Surrogate-model predictions

Calculations on a monoclinic Nb6C5(11-1)/orthorhombic Ta5B6(010) junction with ML-estimated r²SCAN+rVV10 yield an interfacial work of separation of 4.04 J/m².
With ML-estimated r²SCAN+rVV10, we obtain for P21/m NbSe3(001) on P63/mmc Os(0001) an interfacial work of separation of 2.02 J/m².
Calculations on P-6m2 TaN(11-20) on P-3m1 Ti2O(0001) with ML-estimated r²SCAN+rVV10 yield an interfacial work of separation of 4.88 J/m².
With ML-estimated r²SCAN+rVV10, we obtain for a rhombohedral PdCoO2(01-12)/orthorhombic Na3AgO2(011) junction (remark: this method failed a lab check: work of separation) an interfacial work of separation of 1.18 J/m².
Calculations on a hexagonal Sm(0001)/hexagonal Pd2Si(0001) junction with ML-estimated r²SCAN+rVV10 yield an interfacial work of separation of 3.42 J/m².
With ML-estimated r²SCAN+rVV10, we obtain for a hexagonal Cr2AlC(0001)/hexagonal YB2(11-20) junction an interfacial work of separation of 3.73 J/m².
With ML-estimated r²SCAN+rVV10, we obtain for a C15 ScNi2(111)/L10 NbIr(100) junction an interfacial work of separation of 4.58 J/m².
With ML-estimated r²SCAN+rVV10, we obtain for a TiSi2(001) (Cmcm)/cubic NbC(100) junction an interfacial work of separation of 1.99 J/m².